# Values estimated by a neural network for real and hypothetical materials

Li<sub>2</sub>Ca<sub>2</sub>Ag<sub>10</sub>Sn<sub>6</sub>Au<sub>9</sub> (P2/m) | ML-DFT (r2SCAN) | interband ε<sub>2</sub> at 0.5 eV 98
Ba<sub>2</sub>Ni<sub>3</sub>Sb<sub>4</sub>N<sub>3</sub> (C2/m) | ML-r2SCAN+rVV10 | interband ε<sub>2</sub> at 0.5 eV 28.7
Rh<sub>2</sub>HfMg (I4/mmm) | ML-DFT (r2SCAN) | interband ε<sub>2</sub> at 0.5 eV 69
Mg<sub>3</sub>Rh<sub>2</sub>Pd (P4/mmm) | ML-DFT (r2SCAN) | interband ε<sub>2</sub> at 0.5 eV 53
SrNiRhGa<sub>2</sub> (I-4m2) | ML-DFT (r2SCAN) | interband ε<sub>2</sub> at 0.5 eV 37.8
ScZrCS (P-3m1) | ML-DFT (r2SCAN) | interband ε<sub>2</sub> at 0.5 eV 12.4
Ti<sub>4</sub>Nb<sub>2</sub>Mo (P-1) | ML-DFT (r2SCAN) | interband ε<sub>2</sub> at 0.5 eV 134
Zn<sub>4</sub>Ir<sub>5</sub>Au<sub>5</sub> (P2/m) | ML-DFT (r2SCAN) | interband ε<sub>2</sub> at 0.5 eV 88